Properties predicted by machine learning for known or invented materials

ML-r²SCAN+rVV10 run on CuAu(101) coating on Ca-ended orthorhombic perovskite-type CaZrO3(010) finished: interface distance d_int = 2.4 angstrom
ML-r²SCAN+rVV10 run on Au(001) coating on WSi-ended W5Si3-type W5Si3(110) finished: interface distance d_int = 1.8 angstrom